Estimated by a model fitted to DFT

We ran ML-estimated hybrid DFT (HSE06) on a pair made of Fe at an interstitial site and H at an interstitial site in monoclinic HfO2 and found that its binding energy (positive if they attract) (between neutral defects) is 1.86 eV.